Neural-network predictions for real and hypothetical materials:

formula	space group	case	method	remark	result
monolayer PtTe2 on Cd(10-10)	-	-	ML-r²SCAN+rVV10	-	unrelaxed separation energy per unit area 0.5 J/m²
Au2Pb on 6H-SiC(000-1)	-	-	ML-r²SCAN	-	specific interfacial energy 1.3 J/m²
Zr3CuIr2In3	P-62m	-	ML-r²SCAN	-	ΔH$_{f}$ -0.7 eV per atom
(001) Y$_{2}$Zn$_{2}$GeSi surface	Pmmn	-	ML-r²SCAN	-	electron work function 3.0 eV
Rb2HgSe2	I4/mmm	-	ML-HSEsol	-	predicted band-gap energy 2.7 eV
Bi$_{0.5}$Y$_{0.5}$InO$_{3}$/Sr$_{0.5}$Ca$_{0.5}$Sn$_{0.5}$Ti$_{0.5}$O$_{3}$ interface (substrate: La$_{0.5}$Y$_{0.5}$ScO$_{3}$(001))	-	-	an ML model of a dielectric-dependent hybrid + spin-orbit coupling	this method failed a lab check	CBO (Sr$_{0.5}$Ca$_{0.5}$Sn$_{0.5}$Ti$_{0.5}$O$_{3}$ relative to Y$_{0.5}$Bi$_{0.5}$InO$_{3}$) -0.3 eV
(211) BF$_{3}$ surface	P4/nmm	-	ML-r²SCAN	-	surface formation energy 0.2 J/m²
AgGa5S8	P-4	-	ML-r²SCAN+rVV10	-	conduction-band effective mass 0.26 m0
NiAl(110) contact to 1L-GaSe	-	-	ML-r²SCAN+rVV10 with HSE06 band edges	this method failed a lab check	Schottky barrier Φ$_{n}$ 1.0 eV
α-GaGeTe(0001) on top of cubic Li$_{2}$AgSb(110)	-	-	ML-r²SCAN+rVV10	this method failed a lab check	W$_{sep}$ 0.3 J/m²
Be$_{2}$Si$_{2}$As$_{3}$P	C2	$\mathrm{Nb_{Si}}$ defect	ML-DD-RSH-CAM	further charges may be stable	(0/-1) defect level above the top of the valence band 1.2 eV
Sn$_{2}$SrSi	Fm-3m	-	ML-PBEsol	-	B$_{0}$ 47 GPa
Sc$_{2}$Sb/SiGe(110)	-	-	ML-r²SCAN	-	specific interfacial energy 0.0 J/m²
CeRuC$_{2}$	P4/nmm	-	ML-r²SCAN, quasi-harmonic to first order	-	direction-averaged linear expansion coefficient α$_{L}$(300 K) computed with the r2SCAN functional 7 ppm/K
Mg(10-10) contact to 1L-HfSe$_{2}$	-	-	ML-r²SCAN+rVV10	-	unrelaxed separation energy per unit area 0.6 J/m²
NaNiP3O9	R3	-	ML-r²SCAN and HSE06	-	static dielectric constant κ 5.2
Ni3Sc2TiO8	R-3m	neutral O vacancy, O-rich	ML-r²SCAN	-	formation energy 5.3 eV
GeTcO$_{4}$	P2/c	one technetium and one germanium atom with their lattice sites swapped, charge: 0	ML-r²SCAN	-	close anti-site pair energy 0.5 eV
K2Se3	Cmce	-	ML-r²SCAN	-	conduction-band effective mass 0.5 m0
orthorhombic MgSiN$_{2}$(010) on top of cubic InP(110)	-	-	ML-r²SCAN+rVV10	this method failed a lab check	W$_{sep}$ 1.0 J/m²
AlSb$_{0.125}$As$_{0.875}$/In$_{0.5}$Al$_{0.25}$Ga$_{0.25}$As interface (substrate: GaAs(001))	-	-	ML-HSE06 + spin-orbit coupling	this method failed a lab check	VBO (AlAs$_{0.875}$Sb$_{0.125}$ relative to In$_{0.5}$Al$_{0.25}$Ga$_{0.25}$As) -0.3 eV
YNi2B	P6222	-	ML-r²SCAN	-	unscreened plasma frequency 1.8 eV
orthorhombic ScAlO$_{3}$(001) on top of cubic Si(110), lattice match 2	-	-	ML-r²SCAN+rVV10	this method failed a lab check	W$_{sep}$ 1.7 J/m²
(201) Hf$_{2}$Co$_{2}$S surface	P4/mbm	-	ML-r²SCAN	-	adsorption energy E$_{ads}$ of N at the r2SCAN level -1.9 eV
Mg$_{2}$TaN$_{3}$	C2/m	-	ML-r²SCAN	without LO-TO splitting	ω$_{max}$(Γ) 740 cm⁻¹
In$_{0.875}$Ga$_{0.125}$P$_{0.6875}$Sb$_{0.3125}$/Mg$_{0.375}$Hg$_{0.625}$Se interface (substrate: InAs(001))	-	-	ML-HSE06 + spin-orbit coupling	this method failed a lab check	CBO (Hg$_{0.625}$Mg$_{0.375}$Se relative to In$_{0.875}$Ga$_{0.125}$P$_{0.6875}$Sb$_{0.3125}$) -0.4 eV
Sc$_{4}$Hf$_{5}$Ge$_{8}$Se$_{24}$	Cm	neutral $\mathrm{V_{Sc}}$ defect, under scandium-rich conditions	ML-r²SCAN	-	formation energy 5.5 eV
Fm3̄m titanium nitride (100)/P6₃/mmc barium nickelate (101̄0) junction	-	-	ML-r²SCAN+rVV10	this method failed a lab check	W$_{sep}$ 1.4 J/m²
MgS2F10	C2/c	-	ML-HSE06	-	predicted band-gap energy 6.6 eV
MgAl$_{2}$Se$_{4}$	I-42m	-	ML-r²SCAN+rVV10	-	m$_{h}$* 1.2 m0
Cu(110) contact to 1L-WSe$_{2}$	-	-	ML-r²SCAN+rVV10	-	unrelaxed separation energy per unit area 0.9 J/m²
Zn(NO$_{3}$)$_{2}$	R3	-	ML-r²SCAN+rVV10	-	m$_{h}$* 4 m0